Estimated by a model fitted to DFT

Task: estimate the ML-r2SCAN+rVV10 result for P63/mmc Ti(10-11) on Pnma LaYO3(110) (remark: this method failed a lab check: work of separation).
Answer: separation work 2.39 J/m²